Estimated by a model fitted to DFT

zinc-blende ZnS (F-43m), Cu on Zn's site next to interstitial H by ML-estimated DFT-HSE06 (remark: shallow levels aren't counted) → (0/2-) thermodynamic transition level below the conduction band edge 0.43 eV
wurtzite AlN (P63mc), Cl on N's site next to In on Al's site by surrogate DFT-HSE06 (remark: shallow levels aren't counted) → (+/0) thermodynamic transition level above the valence band edge 4.52 eV
beta-silicon nitride (P6<sub>3</sub>/m, no. 176), nearest-neighbor Y<sub>Si</sub>–Ge<sub>Si</sub> pair by ML-predicted DFT-HSE06 → E<sub>bind</sub> for Fermi energy at mid-gap (energy released on pairing) -0.05 eV
rhombohedral perovskite lanthanum aluminate, nearest-neighbor Ba<sub>Al</sub>–B<sub>Al</sub> pair by ML-DFT-HSE06 → E<sub>bind</sub> for (B<sub>Al</sub>-Ba<sub>Al</sub>) (q = -1) from B<sub>Al</sub> (q = 0) + Ba<sub>Al</sub> (q = -1) (energy released on pairing) 0.63 eV
MgO (Fm-3m), Br on O's site next to a vacancy of O by ML-estimated DFT-HSE06 → E<sub>bind</sub> for (Br<sub>O</sub>-Va<sub>O</sub>) (q = -1) from Br<sub>O</sub> (q = -1) + Va<sub>O</sub> (q = 0) (energy released on pairing) 0.89 eV
HfSiO4 (I41/amd), W migration by the interstitial mechanism, zircon-type, charge 0 by surrogate DFT-HSE06 → migration barrier 1.29 eV
bixbyite indium oxide, nearest-neighbor F<sub>i</sub>–S<sub>O</sub> pair by estimated DFT-HSE06 → E<sub>bind</sub> for neutral pair from neutral constituents (energy released on pairing) 0.91 eV
alpha-beryllium oxide, nearest-neighbor Li<sub>Be</sub>–Fe<sub>Be</sub> pair by surrogate DFT-HSE06 (remark: shallow levels aren't counted) → (+/0) thermodynamic transition level below the conduction band edge 8.4 eV
zinc-blende cadmium telluride, vacancy-mediated Ge diffusion on the Cd sublattice, neutral by ML-predicted DFT-r2SCAN → migration barrier 1.74 eV
monoclinic ordered Hf<sub>0.5</sub>Zr<sub>0.5</sub>O<sub>2</sub> (Pc, no. 7), nearest-neighbor W<sub>Zr</sub>–C<sub>O</sub> pair, an ordered alloy by ML-estimated DFT-HSE06 (remark: shallow levels aren't counted) → (-/2-) thermodynamic transition level above the valence band edge 4.81 eV
wurtzite zinc oxide, N hopping between interstitial positions, +3 charge state by ML-estimated DFT-HSE06 → migration barrier 1.28 eV
garnet YAG, W hopping between interstitial positions, +3 charge state by estimated DFT-r2SCAN → migration barrier 1.6 eV
monoclinic zirconia (P2<sub>1</sub>/c, no. 14), nearest-neighbor Sn<sub>Zr</sub>–C<sub>O</sub> pair by ML-DFT-HSE06 (remark: shallow levels aren't counted) → (4+/2+) thermodynamic transition level above the valence band edge 2.63 eV
4H-silicon carbide (P6<sub>3</sub>mc, no. 186), nearest-neighbor Va<sub>Si</sub>–Sb<sub>C</sub> pair by surrogate DFT-HSE06 (remark: shallow levels aren't counted) → (0/-) thermodynamic transition level below the conduction band edge 1.28 eV
cubic carbon (Fd-3m, no. 227), nearest-neighbor Li<sub>i</sub>–Mg<sub>C</sub> pair by ML-predicted DFT-HSE06 → E<sub>bind</sub> for (Mg<sub>C</sub>-Li<sub>i</sub>) (q = +1) from Mg<sub>C</sub> (q = 0) + Li<sub>i</sub> (q = +1) (energy released on pairing) 2.72 eV
HfO2 (Pca21), P on O's site next to interstitial O by ML-DFT-HSE06 → E<sub>bind</sub> for (P<sub>O</sub>-O<sub>i</sub>) (q = -1) from P<sub>O</sub> (q = +1) + O<sub>i</sub> (q = -2) (energy released on pairing) 1.86 eV
zinc-blende aluminum arsenide, Re hopping between interstitial positions, +2 charge state by ML-DFT-r2SCAN → migration barrier 1.46 eV
h-BN (P63/mmc), Y on B's site next to a vacancy of B by ML-DFT-HSE06 → E<sub>bind</sub> for (Y<sub>B</sub>-Va<sub>B</sub>) (q = -1) from Y<sub>B</sub> (q = 0) + Va<sub>B</sub> (q = -1) (energy released on pairing) 2.88 eV
antiferrodistortive strontium titanate, nearest-neighbor Cl<sub>i</sub>–C<sub>Sr</sub> pair by ML-estimated DFT-HSE06 (remark: shallow levels aren't counted) → (0/-) thermodynamic transition level above the valence band edge 2.58 eV
α-Al2O3 (R-3c), Cd on Al's site next to interstitial Cu by surrogate DFT-HSE06 (remark: shallow levels aren't counted) → (0/2-) thermodynamic transition level above the valence band edge 7.46 eV
tungstenite (tungsten disulfide) (P6<sub>3</sub>/mmc, no. 194), nearest-neighbor Si<sub>S</sub>–C<sub>S</sub> pair by ML-estimated DFT-HSE06 → E<sub>bind</sub> for (C<sub>S</sub>-Si<sub>S</sub>) (q = -2) from C<sub>S</sub> (q = -1) + Si<sub>S</sub> (q = -1) (energy released on pairing) 0.43 eV
silicon-I, nearest-neighbor H<sub>i</sub>–Sc<sub>Si</sub> pair by estimated DFT-HSE06 → E<sub>bind</sub> for (Sc<sub>Si</sub>-H<sub>i</sub>) (q = 0) from Sc<sub>Si</sub> (q = -1) + H<sub>i</sub> (q = +1) (energy released on pairing) 1.26 eV
SnO2 (P42/mnm), Ta migration by the interstitial mechanism, rutile, charge +4 by estimated DFT-HSE06 → migration barrier 1.37 eV
zinc-blende gallium arsenide, nearest-neighbor Y<sub>Ga</sub>–K<sub>Ga</sub> pair by surrogate DFT-HSE06 → E<sub>bind</sub> for Fermi energy at the valence band edge (energy released on pairing) 0.16 eV